Properties predicted by machine learning (not first-principles results):

Formula & Symmetry & Functional & Photon energy hν at the 10 per micron onset of direct absorption [eV] \\
\hline
SrCaHgAs2 & Cmc21 & ML-r²SCAN+rVV10 shifted to the HSE06 gap & 2.05 \\
Ag$_{2}$AcNpO$_{6}$ & P2$_{1}$/c & ML-r²SCAN shifted to the HSE06 gap + SOC & 2.85 \\
K$_{5}$NbO$_{4}$F$_{2}$ & Amm2 & ML-r²SCAN shifted to the HSE06 gap & 6.70 \\
LaY2Tl3Te6S21 & P-1 & ML-r²SCAN+rVV10 shifted to the HSE06 gap & 2.65 \\